A fitted model's guesses for known or invented materials

ML-DFT (r2SCAN) run on WGaYO6 (space group #163) finished: hole eff. mass = 4.3 m0